A fitted model's guesses for possibly hypothetical materials

ML-r²SCAN run on (11-20) Pd2Ga2Zn2ScZr13 surface [P3m1] finished: r²SCAN adsorption energy of NH3 = -1.34 eV
ML-RPBE run on TiCuSb [F-43m], (331) surface finished: E_ads of CH3 (RPBE) = 0.44 eV
ML-RPBE run on (101) Zr8C4N3 surface [C2/m] finished: adsorption energy of atomic carbon at the GGA-RPBE level = 0.53 eV
an ML model of the study of adsorption in HSE06 (starting from r2SCAN's structures) run on (10-11) Ir3V4AlNb3La6 surface [P3m1] finished: energy of hydrogen adsorption with the Heyd–Scuseria–Ernzerhof (HSE06) functional = -1.00 eV
an ML model of the study of adsorption in HSE06+D4 (starting from r2SCAN's structures) run on (0001) MgCo3U2 surface [P63/mmc] finished: E_ads(H) from HSE06+D4 = -0.78 eV
ML-r²SCAN run on (100) InScPt2Te5 surface [I4/mcm] finished: ΔE_F* (r2SCAN) = -0.61 eV
ML-r²SCAN run on (21-31) Ta3Na2S6 surface [P-62m] finished: r²SCAN adsorption energy of OH = -1.58 eV
ML-r²SCAN run on (110) W5Nb5V2 surface [C2/m] finished: ΔE_N* (r2SCAN) = -2.69 eV
ML-r²SCAN run on (301) Cu8Ge surface [I4/mmm] finished: ΔE_H* (r2SCAN) = -0.33 eV
an ML model of the study of adsorption in HSE06 (starting from r2SCAN's structures) run on Nb4GaGe [P4/mcc], (110) surface finished: energy of hydrogen adsorption with the Heyd–Scuseria–Ernzerhof (HSE06) functional = -1.04 eV
an ML model of the study of adsorption in HSE06+D4 (starting from r2SCAN's structures) run on (001) Ni13Fe2Te surface [P4/mmm] finished: E_ads(H) from HSE06+D4 = -0.21 eV
ML-r²SCAN run on (10-10) CuPuAs2 surface [P-3m1] finished: ΔE_O* (r2SCAN) = -0.53 eV